Q: What does ML-DFT (r2SCAN) give for the (101) LaPtGa surface (Pnma, #62)?
A: The adsorption energy E_ads of S at the r2SCAN level is -2.64 eV.

Q: What does ML-r2SCAN+D3 give for amorphous Se₀.₆₆Ge₀.₁₉As₀.₁₅ (remark: a learned potential made the glass)?
A: The formation energy per atom (ΔEf) is -0.11 eV/atom.

Task: estimate the ML-DFT (r2SCAN) result for the (11-1) Na₃Fe₅MoO₁₂ surface (Cm, #8).
Answer: surface energy γ 0.76 J/m^2

Task: estimate the ML-DFT (r2SCAN) result for ZnCrO2 (Pna21).
Answer: me* 0.49 m_e

Q: What does ML-r2SCAN+rVV10 give for monolayer GaTe on Hf(10-10)?
A: The unrelaxed work of separation W_sep is 3.92 J/m^2.

Task: estimate the ML-r2SCAN+rVV10 result for amorphous GaZnInOx (Ga:Zn:In = 39:38:23) (remark: a learned potential made the glass).
Answer: dens. 5.76 g cm⁻³

Task: estimate the ML-DFT (r2SCAN) result for CdAlBS₄ (I-4, #82).
Answer: isotopically pure average lattice thermal conductivity at 300 K (r2SCAN, BTE) 7.8 W/(m K)

Task: estimate the ML-r2SCAN+rVV10 with HSE06 band edges result for Immm K2PtS2(013) on Fd-3m Si(110).
Answer: valence band lineup (K₂PtS₂ measured from Si) -1.12 eV

Task: estimate the ML-r2SCAN+rVV10 with HSE06 band edges result for orthorhombic Cu₂ZnSiS₄(010)/orthorhombic GeSe(100), fit 2.
Answer: valence band lineup (Cu₂ZnSiS₄ measured from GeSe) -0.64 eV

Q: What does ML-DFT (r2SCAN) give for the amorphous SiO₂/HfO₂ interface modified by an oxide layer of 75 at.% P and 25 at.% Ho on a cation basis (remark: a learned potential made the glass; this method failed a lab check; the HfO2 is largely crystalline)?
A: The gate threshold voltage shift is -0.399 V.

Task: estimate the ML-DFT (r2SCAN) result for amorphous Al64O16Si11Ba9 oxide (remark: a learned potential made the glass).
Answer: static k value 8.3

Task: estimate the ML-DFT (r2SCAN) result for Ca₂AuAs₂ (P-6m2, #187).
Answer: formation energy -1.05 eV/atom